Within ML-r²SCAN, Cu and Rh on each other's sites in Cu2Rh2O5 (Pna21) (charge: 0) is found to have an energy required to interchange two atoms on nearby lattice sites of 1.00 eV. Within ML-r²SCAN, the interchange of one N atom and one Co atom in trigonal BaCo3N2O6F2 (P-3, No. 147) (charge: 0) is found to have an energy required to interchange two atoms on nearby lattice sites of 4.14 eV. Cd and N on each other's sites in Ca3ZrCdN4 (P21/c) (charge: 0) was studied in ML-r²SCAN, where its energy required to interchange two atoms on nearby lattice sites equals 3.92 eV. Within ML-r²SCAN, the interchange of one Ge atom and one Sn atom in cubic Si6Sn5Ge11 (F-43m, No. 216) (charge: 0) is found to have an energy required to interchange two atoms on nearby lattice sites of -0.17 eV. The interchange of one Ir atom and one Co atom in orthorhombic IrCo2Zr3 (Cmmm, No. 65) (charge: 0) was studied in ML-r²SCAN, where its energy required to interchange two atoms on nearby lattice sites equals 0.11 eV. Within ML-r²SCAN, the interchange of one P atom and one Li atom in tetragonal Li2BaP2 (I4/mmm, No. 139) (charge: 0) is found to have an energy required to interchange two atoms on nearby lattice sites of 3.25 eV. The interchange of one In atom and one V atom in monoclinic VInO4 (P2/c, No. 13) (charge: 0) was studied in ML-r²SCAN, where its energy required to interchange two atoms on nearby lattice sites equals 1.38 eV. Within ML-r²SCAN, the interchange of one Ba atom and one La atom in hexagonal LaBa3B9O18 (P6_3/m, No. 176) (charge: 0) is found to have an energy required to interchange two atoms on nearby lattice sites of 1.38 eV. Within ML-r²SCAN, O and Se on each other's sites in Bi2O2Se (I4/mmm) (charge: 0) is found to have an energy required to interchange two atoms on nearby lattice sites of 3.41 eV. The interchange of one Ti atom and one Zr atom in tetragonal ordered PbZr0.5Ti0.5O3 (P4mm, No. 99) (charge: 0) was studied in ML-r²SCAN, where its energy required to interchange two atoms on nearby lattice sites equals -0.01 eV. The interchange of one In atom and one Li atom in triclinic InLiS2 (P-1, No. 2) (charge: 0) was studied in ML-r²SCAN, where its energy required to interchange two atoms on nearby lattice sites equals 1.15 eV. Within ML-r2SCAN+rVV10, the interchange of one Cd atom and one Zn atom in tetragonal Cd7ZnSb6S17 (I4/m, No. 87) (charge: 0) is found to have an energy required to interchange two atoms on nearby lattice sites of 0.04 eV. The interchange of one Mn atom and one Ta atom in tetragonal MnTa4C4 (I4/m, No. 87) (charge: 0) was studied in ML-r²SCAN, where its energy required to interchange two atoms on nearby lattice sites equals 1.74 eV. The interchange of one Au atom and one Pd atom in monoclinic AuAg2Cu2Pd2 (C2/m, No. 12) (charge: 0) was studied in ML-r²SCAN, where its energy required to interchange two atoms on nearby lattice sites equals -0.03 eV. The interchange of one Sb atom and one V atom in monoclinic SbVO5 (P2_1/c, No. 14) (charge: 0) was studied in ML-r²SCAN, where its energy required to interchange two atoms on nearby lattice sites equals 1.56 eV. Within ML-r²SCAN, the interchange of one Mn atom and one Fe atom in tetragonal FeMnCaGe2 (I-4m2, No. 119) (charge: 0) is found to have an energy required to interchange two atoms on nearby lattice sites of 0.17 eV.